These calculated values have been blurred a little, so none is exact

| compound | space group | case | theory | remark | result |
|---|---|---|---|---|---|
| w-aluminium nitride | - | S–O complex (S_N–O_N) | approximate hybrid DFT (HSE06) | at or just beyond a band edge in HSE06 | trap level E_t − E_v (0/-) 5.7 eV |
| sapphire (aluminium oxide) | - | Zr–Ca complex (Zr_Al–Ca_Al) | approximate hybrid DFT (HSE06) | - | pairing energy ((Ca_Al–Zr_Al)^{••} formed from Ca_Al^{•} + Zr_Al^{•}, energy cost of separating the pair) 0.35 eV |
| Cu2O | Pn-3m | N on O's site next to N on O's site | approximate hybrid DFT (HSE06) | - | pairing energy ((N_O–N_O)^{•} formed from N_O^{×} + N_O^{•}, energy cost of separating the pair) -0.3 eV |
| diamond cubic elemental silicon | Fd-3m, No. 227 | Cr–Zn complex (Cr_i–Zn_Si) | approximate hybrid DFT (HSE06) | - | trap level E_t − E_v (0/-) 0.9 eV |
| copper | Fm-3m, No. 225 | O_i diffusion, fcc | approximate DFT (r2SCAN) | - | migration barrier in all three dimensions 0.34 eV |
| monoclinic zirconium oxide | P2_1/c, No. 14 | vacancy–Y complex (Va_O–Y_Zr) | approximate hybrid DFT (HSE06) | - | trap level E_t − E_v (+/0) 3.91 eV |
| monoclinic hafnium dioxide | P2_1/c, No. 14 | Cu–Ba complex (Cu_i–Ba_Hf) | approximate hybrid DFT (HSE06) | - | trap level E_t − E_v (2+/+) 1.16 eV |
| beta-Ga2O3 | C2/m | N on O's site next to Ti on Ga's site | approximate hybrid DFT (HSE06) | - | pairing energy ((N_O–Ti_Ga)^{×} formed from N_O′ + Ti_Ga^{•}, energy cost of separating the pair) 0.95 eV |
| 3C-SiC | F-43m | N on C's site next to a vacancy of C | approximate hybrid DFT (HSE06) | - | pairing energy ((N_C–Va_C)^{•••} formed from N_C^{•} + Va_C^{••}, energy cost of separating the pair) -0.98 eV |
| wurtzite zinc monoxide | P6_3mc, No. 186 | vacancy–S complex (Va_Zn–S_O) | approximate hybrid DFT (HSE06) | S_O–v_Zn can rearrange into a lower defect | trap depth E_c − E_t (+/0) 1.69 eV |
| 2H-WSe2 | P63/mmc | vacancy of W next to a vacancy of W | approximate hybrid DFT (HSE06) | the host may rearrange around v_W–v_W(-1) | pairing energy ((Va_W–Va_W)′ formed from Va_W′ + Va_W^{×}, energy cost of separating the pair) 2.54 eV |
| alpha-quartz silicon(IV) oxide | P3_221, No. 154 | Li–Zr complex (Li_i–Zr_Si) | approximate hybrid DFT (HSE06) | - | pairing energy ((Zr_Si–Li_i)^{×} formed from Zr_Si^{×} + Li_i^{×}, energy cost of separating the pair) 1.56 eV |
| cubic Y2O3 | Ia-3 | F on O's site next to Hf on Y's site | approximate hybrid DFT (HSE06) | - | pairing energy ((F_O–Hf_Y)′′ formed from F_O′ + Hf_Y′, energy cost of separating the pair) 0.25 eV |
| hexagonal boron nitride | - | C–C complex (C_N–C_N) | approximate hybrid DFT (HSE06) | - | pairing energy ((C_N–C_N)′ formed from C_N′ + C_N^{×}, energy cost of separating the pair) -0.11 eV |
| hafnium zirconate | Pc, No. 7 | W–Sc complex (W_Hf–Sc_Hf), compositionally ordered alloy | approximate hybrid DFT (HSE06) | - | trap level E_t − E_v (0/-) 3.84 eV |
| 2H-tungsten(IV) sulfide | P6_3/mmc, No. 194 | Ta–O complex (Ta_W–O_S) | approximate hybrid DFT (HSE06) | - | pairing energy (neutral defects, energy cost of separating the pair) -0.66 eV |
| tin(IV) oxide | P4_2/mnm, No. 136 | interstitial vanadium diffusion, rutile, q=+3, unpaired electrons: 2 | approximate hybrid DFT (HSE06) | - | migration barrier E_m in the [0 0 1] direction 0.79 eV |
| germanium oxide | P3_121, No. 152 | B_i diffusion, α-quartz, q=+3 | approximate DFT (r2SCAN) | r2SCAN's barrier changed by +0.32 eV from the smaller supercell to the larger, so it may not be converged in the cell's size | migration barrier E_m in the [0 0 1] direction 0.93 eV |
| wurtzite gallium mononitride | P6_3mc, No. 186 | vacancy–O complex (Va_N–O_N) | approximate hybrid DFT (HSE06) | - | pairing energy ((O_N–Va_N)^{••} formed from O_N^{•} + Va_N^{•}, energy cost of separating the pair) -0.21 eV |
| molybdenite (molybdenum(IV) sulfide) | P6_3/mmc, No. 194 | W–C complex (W_Mo–C_S) | approximate hybrid DFT (HSE06) | - | pairing energy (E_F at midgap, energy cost of separating the pair) 0.2 eV |
| rutile (titanium(IV) oxide) | - | vacancy–Al complex (Va_O–Al_Ti) | approximate hybrid DFT (HSE06) | sensitive to the host's soft mode | trap level E_t − E_v (+/0) 3.1 eV |
| C | Fd-3m | Al on C's site next to Ge on C's site | approximate hybrid DFT (HSE06) | - | pairing energy ((Al_C–Ge_C)^{×} formed from Al_C^{×} + Ge_C^{×}, energy cost of separating the pair) -1.04 eV |
| metallic silver | Fm-3m, No. 225 | F_i diffusion, fcc | approximate DFT (r2SCAN) | - | migration barrier in all three dimensions 0.22 eV |
| ZrSiO4 | I41/amd | N on O's site next to P on Si's site | approximate hybrid DFT (HSE06) | the host may rearrange around N_O–P_Si(+3) | trap level E_t − E_v (3+/2+) 0.47 eV |